Machine-learning estimates, not calculations

* BaMg₂P₂ (0001) covered by SiC (100) (F4̄3m): estimated r2SCAN+rVV10 W_sep 2.35 J/m^2
* BaSiO₃ (001) covered by RhSi (100): estimated r2SCAN+rVV10 (remark: this method failed a lab check: work of separation) W_sep 0.78 J/m^2
* Cu₂CdSiS₄ (110) covered by CaTi₂O₄ (010): estimated r2SCAN+rVV10 (remark: this method failed a lab check: work of separation) W_sep 1.4 J/m^2
* Pm-3n V3Sb(100) on I4/mmm TaNi2(112): estimated r2SCAN+rVV10 W_sep 4.03 J/m^2
* ZrRh₃ (111) covered by RuB₂ (001): estimated r2SCAN+rVV10 W_sep 4.44 J/m^2
* LiI (100) covered by TiN (100): estimated r2SCAN+rVV10 (remark: this method failed a lab check: work of separation) W_sep 0.46 J/m^2
* CaPtO₃ (110) covered by TiSi₂ (010) (Cmcm): estimated r2SCAN+rVV10 (remark: this method failed a lab check: work of separation) W_sep 4.07 J/m^2
* Pm-3m YZn(110) on Cmcm Ta3N5(110): estimated r2SCAN+rVV10 (remark: this method failed a lab check: work of separation) W_sep 2.09 J/m^2
* F-43m LiAlSi(110) on Fddd Ag2SO4(011): estimated r2SCAN+rVV10 W_sep 1.92 J/m^2
* Fd-3m YNi2(100) on Fm-3m CaS(100): estimated r2SCAN+rVV10 (remark: this method failed a lab check: work of separation) W_sep 1.09 J/m^2
* Ca₄Sb₂O (001) covered by Na (100): estimated r2SCAN+rVV10 (remark: this method failed a lab check: work of separation) W_sep 0.39 J/m^2
* Pm-3m YAg(110) on Pm-3m SrTiO3(100): estimated r2SCAN+rVV10 (remark: this method failed a lab check: work of separation) W_sep 2.64 J/m^2
* SiC (110) (F4̄3m) covered by Ni₃B (001): estimated r2SCAN+rVV10 (remark: this method failed a lab check: work of separation) W_sep 3.79 J/m^2
* P4/nmm InBi(001) on C2/m NbAs2(001): estimated r2SCAN+rVV10 W_sep 1.54 J/m^2
* Tm (101̄0) covered by YB₆ (110): estimated r2SCAN+rVV10 W_sep 3.61 J/m^2
* Nb₂Se (100) covered by Sn (110): estimated r2SCAN+rVV10 W_sep 1.46 J/m^2